Surrogate-model predictions

At the ML-HSE06 level, a Cl interstitial next to an extra, interstitial Cu atom in silicon shows a reaction energy gain for Cl_i(+1) + Cu_i(+1) → Cl_i–Cu_i(+2) of -0.06 eV. According to estimated HSE06, As replacing an O atom paired with a W atom occupying a Hf site in monoclinic HfO2 (space group P21/c) has a pair binding energy for a Fermi level at the conduction band's bottom of 0.56 eV. At the surrogate HSE06 level, B at a site normally held by Ti immediately neighbouring Mg occupying one Ti site in rutile TiO2 shows a binding energy in the neutral charge state of 0.9 eV. According to surrogate HSE06, the S_O-F_i pair in cubic In2O3 has a neutral complex dissociation energy of 0.91 eV. At the surrogate HSE06 level, the N_Se-Sn_W pair in bulk 2H-WSe2 shows a binding energy for E_F pinned at mid-gap of -0.03 eV. At the surrogate HSE06 level, the Cl_i-Cl_i complex in 4H-SiC shows a binding energy of the -2 complex of 0.39 eV. According to estimated HSE06, the nearest-neighbour pair of substitutional Cd on the Zr site and the K interstitial in monoclinic ZrO2 (space group P21/c) has a pair binding energy (Cd_Zr(+1) + K_i(+1) → Cd_Zr–K_i(+2)) of 0.29 eV. At the ML-HSE06 level, the 1NN complex of O at a site normally held by C with the Na_i defect in C (space group Fd-3m) shows a binding energy associated with O_C(0) + Na_i(+1) → O_C–Na_i(+1) of 1.48 eV. According to estimated HSE06, Cl on O's site next to interstitial Mn in α-Al2O3 has a binding energy (Fermi level at the conduction band's bottom) of 0.65 eV. According to ML-predicted HSE06, Ge on Ga's site next to Ta on Ga's site in wurtzite GaN (space group P63mc) has a binding energy (Fermi level at the conduction band's bottom) of 0.08 eV. According to surrogate HSE06, Y on Zr's site next to interstitial Li in Hf0.5Zr0.5O2 in hafnia's polar orthorhombic form, with Hf and Zr in alternate (001) planes has a binding energy (positive if they attract) (between neutral defects) of 4.91 eV. According to ML-HSE06, a Cl_N substitution paired with Ga substituting for Al in wurtzite AlN has a binding energy (attraction positive) for Cl_N(0) + Ga_Al(0) → Cl_N–Ga_Al(0) of 0.67 eV. According to ML-predicted HSE06, F at a site normally held by O in the first coordination shell of Se substituting for O in α-quartz SiO2 has an energy lowering upon pairing, F_O(-1) + Se_O(0) → F_O–Se_O(-1) of 0.93 eV. At the surrogate HSE06 level, Cl substituting for S paired with interstitial F in zinc-blende ZnS (space group F-43m) shows an energy lowering upon pairing, Cl_S(+1) + F_i(-1) → Cl_S–F_i(0) of 0.74 eV. According to ML-HSE06, a complex of Sb in place of one Sn atom and Sr on the Sn site in rutile SnO2 (space group P42/mnm) has a binding energy at E_F = mid-gap of 0.97 eV. At the ML-HSE06 level, gallium in place of one silicon atom next to tungsten in place of one silicon atom in ZrSiO4 (space group I41/amd) shows a binding energy (positive if they attract) (Ga_Si(0) + W_Si(+2) → Ga_Si–W_Si(+2)) of 0.14 eV. According to surrogate HSE06, the Be_B substitutional defect next to Cd at a site normally held by B in bulk hexagonal BN has a stabilization energy of the pair in Be_B(0) + Cd_B(+1) → Be_B–Cd_B(+1) of 1.32 eV. According to ML-estimated HSE06, the O_As-O_i complex in zinc-blende GaAs has a defect-pair binding energy for O_As(-1) + O_i(0) → O_As–O_i(-1) of 0.91 eV. At the ML-predicted HSE06 level, Hf on Ca's site next to a vacancy of F in fluorite CaF2 shows a defect-pair binding energy for Hf_Ca(0) + v_F(0) → Hf_Ca–v_F(0) of 0.99 eV. At the ML-HSE06 level, the O-on-S substitution in the first coordination shell of the C interstitial in molybdenite (MoS2) (space group P63/mmc) shows a binding energy at E_F = mid-gap of 0.86 eV. According to ML-predicted HSE06, a complex of the P monovacancy and the W_In substitutional defect at nearest-neighbour separation in zinc-blende InP has a binding energy of the +2 complex of 0.82 eV. According to ML-predicted HSE06, a nearest-neighbor pair of a Cr_i interstitial and a Co atom at an interstitial site in bixbyite Sc2O3 has a binding energy (positive if they attract) (Co_i(+1) + Cr_i(+2) → Co_i–Cr_i(+3)) of -0.15 eV. According to ML-HSE06, Ag substituting for Zn next to an O_Te substitution in zinc-blende ZnTe has a binding energy when E_F lies at the valence band's top of 0.41 eV. According to ML-HSE06, a nearest-neighbor pair of a N_i interstitial and an As_O substitution in wurtzite BeO has a binding energy of the neutral pair of 2.52 eV.